Estimates for ideal, clean interfaces

* tetragonal MoSi2(001) on a tetragonal LaOCl(001) substrate: estimated r2SCAN+rVV10 (remark: this method failed a lab check: work of separation) work of separation per unit area 0.35 J m⁻²
* P2/c NiWO4(120) on Pnma NaMgF3(010): estimated r2SCAN+rVV10 work of separation per unit area 1.17 J m⁻²